{"compound": "RhHf3", "space_group": "Imm2", "method": "ML-r2SCAN", "interband imaginary permittivity ε″ at 2 eV": 23.3}
{"compound": "NiRhRuTa", "space_group": "Pmmm", "method": "ML-r2SCAN", "interband imaginary permittivity ε″ at 2 eV": 38.9}
{"compound": "HgY3S2", "space_group": "Immm", "method": "ML-r2SCAN", "interband imaginary permittivity ε″ at 2 eV": 11.7}
{"compound": "AlPt4Sr2Sb3", "space_group": "P-4m2", "method": "ML-r2SCAN", "interband imaginary permittivity ε″ at 2 eV": 12.5}
{"compound": "AuMoBe2N", "space_group": "P4/mmm", "method": "ML-r2SCAN", "interband imaginary permittivity ε″ at 2 eV": 18.2}
{"compound": "RhFeScTi", "space_group": "P4mm", "method": "ML-r2SCAN", "interband imaginary permittivity ε″ at 2 eV": 22.3}
{"compound": "BiPdCa2", "space_group": "Fm-3m", "method": "ML-r2SCAN", "interband imaginary permittivity ε″ at 2 eV": 14.7}
{"compound": "MgAg5Te4", "space_group": "Immm", "method": "ML-r2SCAN", "interband imaginary permittivity ε″ at 2 eV": 2.56}
{"compound": "MgScCa2O", "space_group": "P4/mmm", "method": "ML-r2SCAN", "interband imaginary permittivity ε″ at 2 eV": 11.6}
{"compound": "ZnRu2Ge", "space_group": "P-6m2", "method": "ML-r2SCAN", "interband imaginary permittivity ε″ at 2 eV": 17.5}
{"compound": "Zn3Rh4Ca2", "space_group": "Cmce", "method": "ML-r2SCAN", "interband imaginary permittivity ε″ at 2 eV": 19.1}
{"compound": "PdRhLaP", "space_group": "P-6m2", "method": "ML-r2SCAN", "interband imaginary permittivity ε″ at 2 eV": 13.9}